All values below are estimates from a machine-learned model of what the named method would give, not calculations or measurements. Some random noise has been added.

Turning to a layer of AgMg(110) on a substrate of LaScO3(100) with 5.5 atoms of C per square nanometre sandwiched between them (remark: not checked against measurements), the ML-r²SCAN relaxed work of adhesion amounts to about 0.89 J/m².
Modelling an arsenic-site vacancy neighboring a bromine substitutional on arsenic in zinc-blende GaAs with ML-HSE06, one finds that the Eb for neutral pair from neutral constituents (> 0 is attractive) is 2.0 eV.
As for the iron-ruthenium pair (Fe<sub>Si</sub>–Ru<sub>Si</sub>) in zinc blende SiGe (modeled as an ordered alloy), the binding energy (positive if they attract) (between neutral defects) with ML-HSE06 comes out at 0.5 eV.
For reference, the ML-HSE06 complex binding energy (neutral defects, positive = bound) for Li(Be)–Ru(Be) in wurtzite BeO (P63mc, #186) is 7.0 eV.
Density functional theory with ML-r²SCAN puts the segregation energy (final minus initial energy as the dopant leaves the semiconductor interior for the best interface site) for vanadium at an interstitial site at the plane of contact between Bi and Si(111) (remark: an idealized interface) at -0.2 eV.
[ML-HSE06] The interstitial trapping energy for the dopant-decorated vacancy Ga2V in Ge with one Mo atom in an interstitial position attached (remark: all defects neutral) is 2.4 eV.
The ML-r²SCAN+rVV10 functional places the relaxed adhesion energy (work per area to split the interface, minimized over which surface keeps the impurity) for Cu(111) on B-terminated ZrB2(0001) with 1.6 H atoms per square nanometre between them (remark: this method has passed no lab check, and failed one on pairs that react) at about 3.73 J/m².
Note that the ML-r²SCAN work of adhesion (energy per area to part the interface into relaxed surfaces, leaving the impurity where the energy is lower) for the Fe(110)/SrF2(111) stack with C at 0.20 monolayer coverage between the layers (remark: not checked against measurements) is 0.5 J/m².
Question: For Ru(0001) bonded to MgO(001) with a sheet density of 8.0e14 B atoms per cm² in between (remark: this method failed a lab check: a work of adhesion's change between two substrates), what is the work of separation (relaxed separated slabs minus the joined interface, per unit area, with the impurity on its preferred side) in ML-r²SCAN+rVV10? Answer: 1.89 J/m².
For interstitial F placed at the Sn-on-SiGe(110) interface (remark: an idealized interface), we find the ML-r²SCAN interface segregation energy to be about -1.6 eV.
The predicted dopant segregation energy (positive if the dopant prefers the semiconductor interior to every interface site) for the Nb_i defect at the interface of TaAl3 on Si(001) (remark: an idealized interface), using ML-r²SCAN, is -2.0 eV.
